# Predictions of a model fitted to DFT for materials that may not exist

ML-r²SCAN+SOC predicts that Bi$_7$O$_6$F$_9$ (No. 39) has a hole-band spin splitting of 2.4 meV.
ML-r²SCAN+SOC gives BaSr$_2$PbCl$_8$ (No. 47) a hole-band spin splitting of 0.0 meV.